Compound  Space group  Theory  K_0 [GPa]
Sr3Bi2Sb2O12  Im-3m  ML-r²SCAN  146
ZnLu2O4  P63/mmc, No. 194  ML-r²SCAN  149
AuAgCa4N  R-3m, No. 166  ML-r²SCAN  46.6
Sn3Cu6Cd2O14  F-43m, No. 216  ML-r²SCAN  155
Pt2SeS3  C2/m, No. 12  ML-r²SCAN+rVV10  45.6
Y7Mg4Ni3P4Ru2  Cm, No. 8  ML-r²SCAN  89
TaZn9CuRu7Pt4  P21/c  ML-r²SCAN  212
K2Ti4O9  C2/m  ML-r²SCAN  88
MnAgOTe  P4/nmm, No. 129  ML-r²SCAN  64
Zn4PdCa  F-43m, No. 216  ML-PBEsol  92
Zr2FeCs  P4/mmm  ML-r²SCAN  30.9
FeBa3Ge2N6  P-42m, No. 111  ML-r²SCAN  101